None of the values below was calculated or measured; each is a machine-learned estimate of what the named method would yield. Some random noise has been added.

Note that the ML-estimated HSE06 capture energy (drop in energy on adding one neutral interstitial to the neutral cluster) for a single Ti interstitial trapped by a monovacancy with four C substituted in its first shell in silicon is about 3.65 eV.
Using ML-estimated HSE06, we find that the interstitial-to-cluster binding energy for the S interstitial added to the dopant-decorated vacancy As2V in Si (remark: all defects neutral) is 3.45 eV.
For interstitial Zn and Se substituting for Ge side by side in SiGe, ordered as zinc blende (the real alloy is random), we find the ML-estimated HSE06 binding energy (cost of moving the two defects far apart, all species neutral) to be 1.4 eV.
With the ML-estimated HSE06 functional, the complex binding energy (sum of the two neutral formation energies minus that of the neutral pair) for F on the Si sublattice paired with a single W interstitial at nearest-neighbour distance in SiGe, ordered as zinc blende (the real alloy is random) works out to 2.56 eV.
Property: binding energy; system: a defect pair in SiGe, ordered as zinc blende (the real alloy is random) with substitutional Hf on the Ge site next to the Zn interstitial (remark: all defects neutral); ML-estimated HSE06 value: 1.04 eV.
The ML-estimated HSE06 vacancy-dopant cluster binding energy (amount by which the neutral cluster lies below all its isolated neutral parts) for the dopant-decorated vacancy B2SV in germanium is 2.5 eV.
ML-estimated HSE06 | a substitutional Nb atom in the first coordination shell of the Au_Ge substitutional defect in Ge (Fd-3m) (remark: all defects neutral) | pairwise binding energy | 1.03 eV
What does ML-estimated HSE06 give for the trap binding energy (last interstitial only, all species neutral, positive if trapped) of an extra Ag atom between lattice sites bound to a dopant-vacancy complex of composition BiV in germanium? 3.1 eV.
Going by ML-estimated HSE06, the binding energy for the nearest-neighbour pair of a single Cu interstitial and an interstitial Pd atom in Si (remark: all defects neutral) should be 0.4 eV.
